Please note that all values here are machine-learned estimates of the indicated method's results, not actual calculations or measurements. Some random noise has been added.

For the Se-on-Si substitution where LaSe meets Si(111) (remark: an idealized interface), surrogate DFT-r2SCAN gives the energy of segregation (dopant at the optimal interface site minus dopant in the semiconductor) as -2.9 eV.
In the surrogate DFT-r2SCAN description of substitutional Zn on the Si site at an interface site in the Mo3Ga/Si(111) stack (remark: an idealized interface), the solute segregation energy (energy with the dopant at its preferred interface site less that with it in the semiconductor) is -1.55 eV.
System: F at an interstitial site at the buried interface of Rh-covered Si(100) (remark: an idealized interface); functional: surrogate DFT-r2SCAN; interfacial dopant segregation energy: -1.6 eV.
The table lists the surrogate DFT-r2SCAN segregation energy for substitutional Se at the Si(111) face beneath a layer of ErBi (remark: an idealized interface) as -2.3 eV.
Surrogate DFT-r2SCAN interfacial segregation energy for interstitial Mo at the boundary between Si(111) and a film of Y2In (remark: an idealized interface): about -1.7 eV.
The surrogate DFT-r2SCAN data give the best-site segregation energy for N at an interstitial site at the interface that Si(111) forms with Bi (remark: an idealized interface) as about -0.4 eV.
At the surrogate DFT-r2SCAN level, the interfacial segregation energy for B occupying one Si site where Ti meets SiGe(110) (remark: an idealized interface) is -1.1 eV.
For an interstitial Ta atom placed at the W5Si3-on-Si(111) interface (remark: an idealized interface), the dopant segregation energy (best interface site relative to the semiconductor interior, negative if the interface is preferred) expected from surrogate DFT-r2SCAN is about -3.3 eV.
